Machine-learning estimates, not calculations

{"formula": "I-42d CuInSe2(110) on Fm-3m Rb2Te(110)", "xc": "estimated r2SCAN+rVV10", "work of interfacial separation [J/m^2]": 0.6}
{"formula": "hexagonal VB₂(10-12)/TaN(10-10) [P-62m]", "xc": "estimated r2SCAN+rVV10", "work of interfacial separation [J/m^2]": 3.9}
{"formula": "cubic Ir(110)/tetragonal SnO(001)", "xc": "estimated r2SCAN+rVV10", "remark": "this method failed a lab check: work of separation", "work of interfacial separation [J/m^2]": 2.3}
{"formula": "hexagonal BaAg₅(10-10)/hexagonal Sr(0001)", "xc": "estimated r2SCAN+rVV10", "work of interfacial separation [J/m^2]": 1.5}
{"formula": "cubic TiIr₃(100)/cubic Si(111)", "xc": "estimated r2SCAN+rVV10", "remark": "this method failed a lab check: work of separation", "work of interfacial separation [J/m^2]": 4.6}
{"formula": "cubic NdZn(100)/cubic CuCl(110)", "xc": "estimated r2SCAN+rVV10", "remark": "this method failed a lab check: work of separation", "work of interfacial separation [J/m^2]": 2.2}
{"formula": "hexagonal Ti₃Al(10-10)/orthorhombic IrSi(011)", "xc": "estimated r2SCAN+rVV10", "work of interfacial separation [J/m^2]": 4.2}
{"formula": "P63/mmc Mg(0001) on R-3m Ba3Nb2O8(0001)", "xc": "estimated r2SCAN+rVV10", "remark": "this method failed a lab check: work of separation", "work of interfacial separation [J/m^2]": 0.5}
{"formula": "tetragonal Ti₂N(210)/rhombohedral NiS(02-21)", "xc": "estimated r2SCAN+rVV10", "work of interfacial separation [J/m^2]": 3.8}
{"formula": "orthorhombic Ag₃PS₄(100)/trigonal BiPO₄(10-10)", "xc": "estimated r2SCAN+rVV10", "work of interfacial separation [J/m^2]": 0.3}
{"formula": "hexagonal Ru(10-10)/tetragonal GeO₂(101)", "xc": "estimated r2SCAN+rVV10", "remark": "this method failed a lab check: work of separation", "work of interfacial separation [J/m^2]": 2.6}
{"formula": "Fe(110) bonded to shcherbinaite-type V₂O₅(001)", "xc": "estimated r2SCAN+rVV10", "remark": "this method failed a lab check: a work of adhesion's change between two substrates", "work of separation (WoS) [J/m^2]": 1.6}
{"formula": "I4/mcm Pt3Ge(101) on Fm-3m NaCl(100)", "xc": "estimated r2SCAN+rVV10", "remark": "this method failed a lab check: work of separation", "work of interfacial separation [J/m^2]": 0.4}
{"formula": "cubic ScPt(110)/orthorhombic Sr₃Sn₂O₇(100)", "xc": "estimated r2SCAN+rVV10", "remark": "this method failed a lab check: work of separation", "work of interfacial separation [J/m^2]": 1.3}
{"formula": "cubic GaAs(100)/orthorhombic LaScO₃(001)", "xc": "estimated r2SCAN+rVV10", "work of interfacial separation [J/m^2]": 1.1}
{"formula": "rhombohedral BaTiF₆(01-12)/monoclinic HfS₃(001)", "xc": "estimated r2SCAN+rVV10", "work of interfacial separation [J/m^2]": 0.2}
{"formula": "P63/mmc Cr2AlC(0001) on Pm-3m HoTl(110)", "xc": "estimated r2SCAN+rVV10", "work of interfacial separation [J/m^2]": 3.3}
{"formula": "tetragonal Mn₃Ga(001)/cubic AuZn(100)", "xc": "estimated r2SCAN+rVV10", "work of interfacial separation [J/m^2]": 3}
{"formula": "Pnma ZrPtGe(001) on Pnma YCuS2(001)", "xc": "estimated r2SCAN+rVV10", "remark": "this method failed a lab check: work of separation", "work of interfacial separation [J/m^2]": 1.2}
{"formula": "Ni(111) on NbN(110) (rock salt structure)", "xc": "estimated r2SCAN+rVV10", "remark": "this method has passed no lab check, and failed one on pairs that react", "work of separation (WoS) [J/m^2]": 3.6}
{"formula": "cubic TaC(100)/tetragonal AlGaAs₂(001) [zincblende (100)]", "xc": "estimated r2SCAN+rVV10", "remark": "this method failed a lab check: work of separation", "work of interfacial separation [J/m^2]": 0.9}
{"formula": "tetragonal NbPd₃(112)/cubic FeCo(110)", "xc": "estimated r2SCAN+rVV10", "work of interfacial separation [J/m^2]": 4.4}
{"formula": "trigonal Co₂AlSi₂(11-20)/cubic SrTiO₃(110)", "xc": "estimated r2SCAN+rVV10", "remark": "this method failed a lab check: work of separation", "work of interfacial separation [J/m^2]": 1.3}
{"formula": "orthorhombic SrSn(111)/cubic NbN(100)", "xc": "estimated r2SCAN+rVV10", "work of interfacial separation [J/m^2]": 1.1}